These notes report only estimates from a machine-learned model of what the named methods would give, not calculations or measurements. Some random noise has been added.

Turning to the H_i defect bound to a dopant-vacancy complex of composition Mg2V in Ge (remark: all defects neutral), the estimated HSE06 binding energy of the added interstitial amounts to 2.0 eV.
Our estimated HSE06 estimate of the neutral binding energy (referenced to the two isolated neutral defects, positive if pairing is favoured) for Sb substituting for Ge as a nearest neighbour of an extra Mn atom between lattice sites in SiGe, ordered as zinc blende (the real alloy is random) is 0.2 eV.
In estimated HSE06, the neutral complex binding energy associated with an extra Zr atom between lattice sites directly beside Be substituting for Ge in germanium is 2.2 eV.
Density functional theory with estimated HSE06 puts the total binding energy (energy released on assembling the neutral cluster from isolated neutral defects) for a complex of one vacancy and one Sb and one Sn on adjoining lattice sites in Ge (Fd-3m) at 2.3 eV.
We report the estimated HSE06 incremental binding energy (separate cluster and interstitial minus the combined complex, all neutral) for germanium containing interstitial Mo attached to a single B3V defect as about 4.2 eV.
With estimated HSE06, the binding energy (drop in energy from two distant neutral defects to one neutral pair) for Al occupying one Si site adjacent to substitutional Hf on the Ge site in SiGe, ordered as zinc blende (the real alloy is random) is -0.1 eV.
Estimated HSE06 puts the defect binding energy (pair and separate parts all uncharged, positive means bound) for SiGe containing the O-on-Ge substitution and Ni on the Ge sublattice as nearest neighbours at about 0.78 eV.
Here the interstitial trapping energy (energy before capture minus energy after, neutral charge states throughout) for the complex formed when the Hf interstitial joins a vacancy whose nearest neighbours include three C in silicon is given by estimated HSE06 as about 6.28 eV.
This section concerns the Cl_i defect held at a monovacancy with one Al substituted in its first shell in Si, whose attachment energy (one extra neutral interstitial joining a neutral cluster, positive if bound) in estimated HSE06 is 3.7 eV.
Going by estimated HSE06, the pair dissociation energy (energy needed to split the neutral pair into isolated neutral defects) for a substitutional Nb atom and the Na interstitial on neighbouring sites in Ge (Fd-3m) should be 0.52 eV.
The estimated HSE06 pair binding energy (neutral charge states, negative if unbound) for B at a site normally held by Si paired with one Ta atom in an interstitial position at nearest-neighbour distance in Si (Fd-3m) is 1.63 eV.
Applied to a single Au interstitial added to a vacancy with four Sb on neighbouring lattice sites in silicon, estimated HSE06 gives the sequential binding energy (energy with which the preformed neutral cluster holds one further neutral interstitial) as 2.9 eV.
The estimated HSE06 value of the trap binding energy (last interstitial only, all species neutral, positive if trapped) for a complex of one vacancy and one Zn on adjoining lattice sites in Si with one C atom in an interstitial position attached is 5.5 eV.
Turning to a single MgSn3V defect in silicon (remark: all defects neutral), the estimated HSE06 total vacancy-dopant binding energy amounts to about 4.4 eV.
The estimated HSE06 functional places the defect-pair binding energy for one Li atom in place of a host Si atom in the first coordination shell of an extra N atom between lattice sites in silicon (remark: all defects neutral) at 2.4 eV.
The estimated HSE06 pair binding strength (energy by which the neutral pair lies below its separate neutral constituents) for the nearest-neighbour pair of a single vanadium atom replacing Ge and the C interstitial in SiGe is 3.12 eV.
In this work, the defect-pair binding energy (all species neutral, positive for attraction) for the 1NN complex of a single Bi atom replacing Si with the O interstitial in silicon at the estimated HSE06 level is 0.7 eV.
